tetragonal Sc₂ZnGeC (P4/mmm) by ML-r²SCAN -> solar absorptance of an opaque sample 49.1 %
monoclinic Ti₃Cu₂Si₄ (C2/m) by ML-r²SCAN -> solar absorptance of an opaque sample 45.8 %
orthorhombic Ca₂Ni₂RuGe₂ (Pmma) by ML-r²SCAN -> solar absorptance of an opaque sample 45.3 %
orthorhombic ordered Hf₁.₅Zr₁.₅In (Pmmm) by ML-r²SCAN -> solar absorptance of an opaque sample 38.2 %
trigonal Y₃Sc₂₆Al₂Pd₁₂ (P3) by ML-r²SCAN -> solar absorptance of an opaque sample 44.5 %
Au2Zn8Ge (C2/m) by ML-r²SCAN -> solar absorptance of an opaque sample 20.3 %
monoclinic Pt₈AlSb₂ (C2/m) by ML-r²SCAN -> solar absorptance of an opaque sample 37.7 %
Ba2SrLa6Ga3N3 (Cm) by ML-r2SCAN+rVV10 -> solar absorptance of an opaque sample 51.5 %
monoclinic Au₈S₃ (C2/m) by ML-r2SCAN+rVV10 -> solar absorptance of an opaque sample 55.4 %
Cr4O3 (C2/m) by ML-r²SCAN -> solar absorptance of an opaque sample 57.2 %
hexagonal ScZnSn (P6₃mc) by ML-r²SCAN -> solar absorptance of an opaque sample 47.5 %
CaHfAuZn2 (Imm2) by ML-r²SCAN -> solar absorptance of an opaque sample 40.8 %
Ca2Pt6Si3 (P-62m) by ML-r²SCAN -> solar absorptance of an opaque sample 44.1 %
tetragonal NiPd₂Zn₅ (I4/mmm) by ML-r²SCAN -> solar absorptance of an opaque sample 30.7 %
hexagonal Zr₅Zn₂SiNi₁₂Sn₉ (P-6) by ML-r²SCAN -> solar absorptance of an opaque sample 46.2 %
rhombohedral La₈Ge₃Te₄S (R-3m) by ML-r2SCAN+rVV10 -> solar absorptance of an opaque sample 65.8 %
SrAg5In (I-4m2) by ML-r²SCAN -> solar absorptance of an opaque sample 24.3 %
Zr10AlCo3C4 (C2/m) by ML-r²SCAN -> solar absorptance of an opaque sample 46.0 %
tetragonal Ca₂MgNbSb (P4/mmm) by ML-r²SCAN -> solar absorptance of an opaque sample 52.2 %
orthorhombic Rh₆MoGa₅ (Immm) by ML-r²SCAN -> solar absorptance of an opaque sample 44.6 %
Au6GaIn (P-6m2) by ML-r²SCAN -> solar absorptance of an opaque sample 23.6 %
rhombohedral Y₄Mg₃Al (R-3m) by ML-r²SCAN -> solar absorptance of an opaque sample 45.4 %
tetragonal CoPd₂Ga₃ (P4/mmm) by ML-r²SCAN -> solar absorptance of an opaque sample 39.0 %
BaSr2Ca3Mg4 (Cmcm) by ML-r²SCAN -> solar absorptance of an opaque sample 31.7 %
tetragonal PdV₄S₈ (I-4m2) by ML-r2SCAN+rVV10 -> solar absorptance of an opaque sample 59.5 %
monoclinic Ac₃GaO₃ (C2/m) by ML-r²SCAN -> solar absorptance of an opaque sample 65.9 %
orthorhombic Mg₅Rh₆P (Immm) by ML-r²SCAN -> solar absorptance of an opaque sample 40.2 %
tetragonal MgAmOTe (P4/nmm) by ML-r²SCAN -> solar absorptance of an opaque sample 77.8 %
monoclinic Mg₂AuCo (C2/m) by ML-r²SCAN -> solar absorptance of an opaque sample 34.7 %
cubic CaRhS₃ (Pm-3m) by ML-r²SCAN -> solar absorptance of an opaque sample 58.1 %
tetragonal NdSnSb₂ (P4₂/m) by ML-r2SCAN+rVV10 -> solar absorptance of an opaque sample 39.7 %
tetragonal Ca₂MgNb₄Fe₂Si₆Ge₂ (P4/mmm) by ML-r²SCAN -> solar absorptance of an opaque sample 48.6 %